Compound & Symmetry & Method & Result \\
\hline
Sn2Sc2Te5 & P-3m1 & ML-r2SCAN+rVV10 & effective hole mass parallel to the ab plane 0.257 mₑ \\
La3MnAlS7 & P63 & ML-DFT-r2SCAN & magnon bandwidth W 39 meV \\
orthorhombic Cr$_3$FeMo$_5$Rh$_{24}$ & Pmma & ML-DFT-r2SCAN & asymptotic Curie temperature 8 K \\
hexagonal Ba$_6$AuSi & P$\bar{6}$m2 & ML-DFT-r2SCAN & elastic constant C$_{12}$ 10 GPa \\